| Crystal | Symmetry | Case | Theory | Remark | Result |
|---|---|---|---|---|---|
| CuZn (110)–single-layer GeSe interface | - | - | ML-r2SCAN+rVV10 | - | unrelaxed work of adhesion 1.12 J m-2 |
| Ti2CrMnIr2Al2 | P-4m2 | - | ML-HSE06 | - | estimated bandgap 0.00 eV |
| DyRhAl | P63/mmc | - | ML-r2SCAN | 4f levels left out | estimated bandgap 0.00 eV |
| Ba3U2NpO9 | C2/m | - | ML-r2SCAN+U | - | formation energy per atom -3.46 eV per atom |
| MgCu2Ag | Pmmn | (021) surface | an ML model of the study of adsorption in HSE06+D4 (starting from r2SCAN's structures) | - | adsorption energy of hydrogen from HSE06 with the D4 dispersion correction -0.36 eV |
| SrLaFePbO6 | Pc | neutral oxygen vacancy defect (Vac_O), oxygen-rich environment | ML-r2SCAN+U | - | defect formation enthalpy ΔHf 2.36 eV |
| Pd (111)–single-layer α-In2Se3 (octahedral In down) interface | - | - | ML-r2SCAN+rVV10 with HSE06 band edges | this method failed a lab check | n-type SBH -0.20 eV |
| BeZnP4 | P212121 | - | ML-r2SCANh | - | high-frequency dielectric constant ε∞ 8.6 |
| Ga3SbAs2 | P42/mmc | - | ML-r2SCAN+rVV10 | - | bulk modulus 65 GPa |
| Ba2Y8Cu3Te5 | P-62m | - | ML-HSE06+D3 | - | estimated bandgap 0.00 eV |
| CdMg4Te4S | I-4 | - | ML-r2SCAN+rVV10 | - | formation energy per atom -1.01 eV per atom |
| AgZn2InSe4 | I-42m | silver vacancy defect (Vac_Ag) | ML-r2SCAN+rVV10 with HSE06 band edges | further charges may be stable | (0/-1) level relative to the valence band maximum 0.05 eV |
| CsRbAcUSe4 | P-1 | - | ML-r2SCAN | - | G-modulus 16.4 GPa |
| Al0.25Ga0.75As0.625P0.375/Si0.75Ge0.125Sn0.125 on Si0.6875Ge0.3125(001) | - | - | ML-HSE06+SOC | this method failed a lab check | valence-band offset (Al0.25Ga0.75As0.625P0.375 minus Si0.75Ge0.125Sn0.125) -0.46 eV |
| Hf (0001)–single-layer WSSe (Se side down) interface | - | - | ML-r2SCAN+rVV10 | - | unrelaxed work of adhesion 1.66 J m-2 |
| Ba2Pb | P2 | (010) slab, from the bulk band edges | ML-r2SCAN | - | valence band maximum below the vacuum level 2.17 eV |
| ZnAl2Se4 | P21 | - | ML-r2SCAN, quasi-harmonic to first order | - | direction-averaged linear expansion coefficient αL(300 K) computed with the r2SCAN functional 8.6 ×10⁻⁶ K⁻¹ |
| β-AlIn0.25Ga0.75O3/β-Ga2O3 on β-Al1.5In0.25Ga0.25O3(001) | - | - | an ML model of a dielectric-dependent hybrid+SOC | this method failed a lab check | conduction-band offset (β-Ga2O3 minus β-AlIn0.25Ga0.75O3) -0.52 eV |
| bilayer CdCl2 | - | - | ML-r2SCAN+rVV10 | this method failed a lab check | reversible work of separation per unit interface area 0.181 J m-2 |
| Ba2ScInO5 | Ima2 | - | ML-r2SCAN, with HSE06's ε∞ | - | ε(0) 16.5 |
| CuSn2PSe2 | I-4m2 | neutral Cu vacancy, Cu-rich | ML-r2SCAN+rVV10 | - | defect formation enthalpy ΔHf 0.33 eV |
| CsAgTiF6 | P312 | - | ML-r2SCAN | - | effective mass of a hole (m*h) 48 m0 |
| C8H8Cl2N4Zn | Ccce | - | ML-r2SCAN+rVV10 | without LO-TO splitting | highest phonon wavenumber at q = 0 (without LO–TO splitting) 3373 cm-1 |
| AgZn4(PO4)3 | C2/c | - | ML-HSE06 | - | estimated bandgap 4.22 eV |